Machine-learning estimates, not calculations

1. wurtzite BeO (P63mc), nearest-neighbor pair of Mg replacing a Be atom and substitutional In on the Be sublattice: ML-HSE06 charge-conserving binding energy for In_Be(-1) + Mg_Be(0) → In_Be–Mg_Be(-1) 0.5 eV
2. C (Fd-3m), P_C-H_i complex: ML-HSE06 (remark: shallow levels aren't counted) energy of the +1/0 transition above the valence band top 2.22 eV
3. fluorite CaF2, interstitial Mn atom directly beside Sr at a site normally held by Ca: ML-predicted HSE06 pair binding energy (Sr_Ca(0) + Mn_i(-1) → Sr_Ca–Mn_i(-1)) 0.31 eV
4. α-quartz SiO2, nearest-neighbour configuration of a single Cd atom replacing Si and substitutional C on the O site: ML-HSE06 fixed-charge binding energy (q = +2) 7.55 eV